Lu$_{3}$Ta deposited on a-ZrO$_{2}$ / ML-DFT (r2SCAN) (remark: a learned potential made the glass; this method failed a lab check) / effective work function (EWF): 3.58 eV
HfCoZn intermetallic [#63], (150)-oriented surface / ML-RPBE / RPBE-calculated oxygen adsorption energy ΔE_O*: -1.88 eV